These calculated values have been blurred a little, so none is exact

approximate HSE06 predicts that substitutional La on the Zr sublattice paired with an O vacancy in monoclinic ZrO2 (P21/c) has a binding energy (positive if they attract) (La_Zr(-1) + v_O(-1) → La_Zr–v_O(-2)) of -0.35 eV.
approximate HSE06 predicts that substitutional Au on the Si sublattice in diamond cubic Si (remark: at or just beyond a band edge in HSE06) has a position of the -1/-2 level above the VBM of 1.13 eV.
approximate HSE06 gives a complex of Ti at a Hf site and a V_Hf vacancy in monoclinic HfO2 (remark: the host may rearrange around Ti_Hf–v_Hf(-1); the host may rearrange around Ti_Hf–v_Hf(-2); Ti_Hf–v_Hf can rearrange into a lower defect) an energy of the -1/-2 transition above the valence band top of 2.33 eV.
approximate HSE06 gives a complex of a vacancy on the Si sublattice and As substituting for Si at nearest-neighbour separation in 4H-SiC (P63mc) (remark: As_Si–v_Si can rearrange into a lower defect) a transition level above valence band (-2/-3) of 3.08 eV.
approximate HSE06 predicts that one F atom in place of a host O atom as a nearest neighbour of substitutional N on the O site in cubic In2O3 has a transition level above valence band (+2/+1) of 1.08 eV.
approximate HSE06 gives mobile interstitial F in the +1 charge state in SiGe (F-43m) (ordered zinc-blende) (remark: At the lowest form or the saddle a carrier is only weakly bound, and spreads over much of the supercell) a migration barrier (in all three dimensions) of 1.54 eV.
approximate r2SCAN gives Zr_Al with a neighbouring V_Al in charge state -2 in AlAs (F-43m) (zinc-blende) a rate-limiting migration barrier (in all three dimensions) of 1.35 eV.
approximate r2SCAN predicts that vacancy-mediated O_N (V_N partner) carrying total charge +2 in Si3N4 (P63/m) (β-phase) (remark: At the highest saddle the closed shell isn't the lowest electronic state) has a rate-limiting migration barrier (along [0 0 1]) of 5.06 eV.